All values below are estimates from a machine-learned model of what the named method would give, not calculations or measurements. Some random noise has been added.

When a single Pd interstitial added to the vacancy-centred BiV cluster in Si (remark: all defects neutral) is treated with ML-predicted HSE06, the interstitial-to-cluster binding energy is 3.10 eV.
The predicted trapping energy (energy released when the neutral cluster binds one more neutral interstitial) for the dopant-decorated vacancy Zn2V in silicon with an extra Cu atom between lattice sites attached, using ML-predicted HSE06, is about 2.5 eV.
In the ML-predicted HSE06 description of the P2Mg2V cluster in germanium, the total binding energy (fully separated minus clustered, neutral charge states throughout) is 4.89 eV.
With exchange and correlation described by ML-predicted HSE06, the defect-pair binding energy for Cu on the Ge sublattice with the C-on-Ge substitution as its nearest neighbour in germanium (remark: all defects neutral) is 0.4 eV.
If ML-predicted HSE06 is used for the nearest-neighbour configuration of As occupying one Ge site and one Cr atom in an interstitial position in SiGe (F-43m), the resulting pairing energy (isolated neutral defects minus neutral pair, positive if bound) is 0.5 eV.
Next is the In3V cluster in Ge after capturing the Ag interstitial, where ML-predicted HSE06 puts the attachment energy (one extra neutral interstitial joining a neutral cluster, positive if bound) at 2.3 eV.
Based on ML-predicted HSE06, the pair binding energy (energy of the isolated neutral defects minus that of the neutral pair) for the first-neighbour pair formed by Mo on the Si sublattice and the Sb-on-Si substitution in silicon is estimated at 1.4 eV.
The ML-predicted HSE06 data give the binding energy (energy released when two neutral defects form a neutral pair) for one Ru atom in an interstitial position in the first coordination shell of S at a site normally held by Ge in germanium as 2.0 eV.
The ML-predicted HSE06 number for the interstitial detachment energy (cost of moving the added interstitial far from the cluster, all species neutral) of one S atom in an interstitial position attached to a single Ga4V defect in germanium is 5.60 eV.
ML-predicted HSE06 | Li at a site normally held by Ge and one Li atom in an interstitial position side by side in SiGe, ordered as zinc blende (the real alloy is random) | pair binding energy (energy of the isolated neutral defects minus that of the neutral pair) | 2.10 eV
When the nearest-neighbour pair of the Sc_Ge substitutional defect and the Zn-on-Si substitution in SiGe, ordered as zinc blende (the real alloy is random) (remark: all defects neutral) is treated with ML-predicted HSE06, the defect-pair binding energy is 1.5 eV.
Based on ML-predicted HSE06, the binding energy (drop in energy from two distant neutral defects to one neutral pair) for a substitutional C atom directly beside interstitial Pd in silicon is estimated at 0.5 eV.
